Estimated by a model fitted to DFT

| Formula | Method | Work of separation [J/m²] |
|---|---|---|
| hexagonal Pt₂Ge (10-11)/tetragonal CuAu (101) stack | estimated r²SCAN+rVV10 | 2.5 |